# Output of a DFT surrogate for materials that may not exist (not calculations)

Calculations on Ti–Ba–O glass (24 at.% Ti, 14.1 at.% Ba and 62 at.% O) with ML-r2SCAN meta-GGA (remark: a learned potential made the glass) yield an εs of 18. With ML-r2SCAN meta-GGA, we obtain for V6Gd9La3Ge2Se4 (Amm2) a plasma frequency ωp of 1.5 eV. With ML-r2SCAN with HSE06's shift, we obtain for Si–Al–La–O–N glass (20.2 at.% Si, 12.6 at.% Al, 5.3 at.% La, 50.7 at.% O and 11.1 at.% N) (remark: a learned potential made the glass; this method failed a lab check) an estimated Tauc gap of 5.6 eV. Calculations on PtFe3GaMn3O14 (P2/m) with ML-r2SCAN meta-GGA yield a B0 of 219 GPa. With ML-r2SCAN meta-GGA, we obtain for neutral V_{O} in Zr7AgO16 (P1) (O-rich regime) a defect formation energy of 0.7 eV. Calculations on Zn3Si2O7 (P21) (temperature: 300) with ML-r2SCAN meta-GGA yield an isotropic average of the lattice thermal conductivity tensor at room temperature without isotopic disorder (phonon Boltzmann equation, r2SCAN meta-GGA) of 8 W m⁻¹ K⁻¹. Calculations on Fe2P on a Si(001) substrate with ML-r2SCAN meta-GGA yield an areal energy density of the interface of 2.2 J m⁻². With ML-r2SCAN meta-GGA, we obtain for Ga2Sc2CuO7 (P63mc) an estimated energy band gap of 0.2 eV.